Estimates from a network trained on simulations for real and hypothetical materials

* Pm-3m VRh3(100) on R3m InSe(0001), fit 2: ML-r²SCAN+rVV10 with HSE06 band edges (remark: this method failed a lab check) electron barrier 0.41 eV
* CuGa4AlTe8 (space group P-42m), (101) surface, from the bulk band edges: ML-HSE ionization energy 5.48 eV
* Ag2In4Y3 (space group C2/m, No. 12): ML-GGA-PBEsol shear modulus 39.4 GPa
* β-Ga1.25Al0.75O3/β-AlGaO3 heterostructure (substrate: β-Al0.5Ga1.5O3(010)): an ML model of a dielectric-dependent hybrid + spin-orbit coupling (remark: this method failed a lab check) hole barrier from the first layer into the second 0.03 eV
* Ag3CsFrNaP2 (space group R-3m, No. 166): ML-r²SCAN+rVV10 hole mass 0.69 m_e
* AgF6Os (space group R-3, No. 148): ML-r²SCAN bulk modulus 17.0 GPa
* (001)-oriented AcBrGe surface (space group Cmcm, No. 63): ML-LDA surface energy 0.42 J/m²
* a-MgTiTaPbOx (Mg:Ti:Ta:Pb = 46:20:19:15): ML-r²SCAN with HSE06's shift (remark: a learned potential made the glass; this method failed a lab check) predicted Tauc gap 4.15 eV
* P6222 TaGe2(0001)/R32 Ga7Te10(01-12) Schottky contact: ML-r²SCAN+rVV10 with HSE06 band edges (remark: this method failed a lab check) electron barrier 0.88 eV
* Ca0.5Sr0.5TiO3/KSb0.75Ta0.25O3 heterostructure (substrate: LaAlO3(001)): an ML model of a dielectric-dependent hybrid + spin-orbit coupling (remark: this method failed a lab check) hole barrier from the first layer into the second 0.99 eV
* AlAs4Ga7Sb4 (space group P63mc, No. 186): ML-r²SCAN+rVV10 hole mass 0.33 m_e
* As2Cu4P2Ti (space group P3m1, No. 156): ML-r²SCAN+rVV10 predicted band gap 0.00 eV
* B2Cu2I2O3 (space group C2, No. 5): ML-r²SCAN electronic permittivity 4.00
* RbSbF6 (space group R-3): ML-r²SCAN+rVV10 hole mass 22.6 m_e
* HfK2O9Si3 (space group P63/m, No. 176), Vac_{K}: ML-HSE (remark: further charges may be stable) transition level above valence band (0/-1) 0.78 eV
* CaMg2N2 (space group P-3m1, No. 164), C_{N}: ML-HSE (remark: further charges may be stable) transition level above valence band (0/-1) 1.36 eV